Surrogate-model predictions

formula & theory & remark & W_sep [J/m²] \\
\hline
Cs2S(100) [Pnma] with a BiVO4(010) [C2/c] overlayer & ML-r2SCAN+rVV10 & - & 0.54 \\
P63/mmc Lu(10-10) on R-3 MgTiO3(01-12) & ML-r2SCAN+rVV10 & this method failed a lab check: work of separation & 2.3 \\
HfSe2(0001) [P-3m1] with a LaTe(100) [Fm-3m] overlayer & ML-r2SCAN+rVV10 & this method failed a lab check: work of separation & 1.01 \\
Im-3m Li(100) on P6/mmm NbB2(11-20) & ML-r2SCAN+rVV10 & - & 2.56 \\